| compound | space group | case | method | remark | result |
|---|---|---|---|---|---|
| CaCuNi18O20 | P-1 | - | ML-r²SCAN+U | - | B_0 202 GPa |
| TaRu in contact with β-Ga2O3 (001) | - | - | ML-r²SCAN with HSE06 band edges | this method failed a lab check | electron barrier height 0.1 eV |
| LaBa4Si | P4/mmm | - | ML-DFT (r2SCAN) | - | plasma energy 1.8 eV |
| LiSr2Ga(CN2)4 | P21/c | - | ML-hybrid DFT (HSE06) | - | high-frequency dielectric constant 3.2 |
| β-AlIn0.25Ga0.75O3/β-Al1.5In0.25Ga0.25O3 on β-Ga2O3(010) | - | - | an ML model of a dielectric-dependent hybrid with spin–orbit coupling | this method failed a lab check | valence-band edge of β-AlIn0.25Ga0.75O3 above that of β-Al1.5In0.25Ga0.25O3 0.1 eV |
| CdFe2S3O | P42/mmc | - | ML-DFT (r2SCAN) | without LO-TO splitting | ω_max(Γ) 569 cm^-1 |
| junction between In0.25Ga0.75As and In0.25Al0.75As on GaSb(001) | - | - | ML-HSE06 with spin–orbit coupling | this method failed a lab check | valence-band edge of In0.25Ga0.75As above that of In0.25Al0.75As 0.4 eV |
| Ag2CaF4 | Pbam | - | ML-DFT (r2SCAN) | without LO-TO splitting | ω_max(Γ) 408 cm^-1 |
| C20H13BrO2S | C2221 | - | ML-DFT (r2SCAN) | without LO-TO splitting | ω_max(Γ) 3105 cm^-1 |
| BaC2O4 | Pmna | - | ML-DFT (r2SCAN) | - | hole effective mass m_h* 4 m_e |
| ordered NdSi0.5Ge0.5BO5 | Cmc21 | silicon vacancy | ML-hybrid DFT (HSE06) | further charges may be stable; 4f levels left out | acceptor ionization energy (0/−1) 2.3 eV |
| BiPCl2 | C2/c | - | ML-r²SCAN+rVV10 | - | hole effective mass m_h* 1.2 m_e |